Estimated by a model fitted to DFT

P-3m1 ZrTe2(0001) on Immm Sr2PdO3(001); ML-r2SCAN+rVV10 (remark: this method failed a lab check: work of separation); interfacial work of separation: 0.51 J/m^2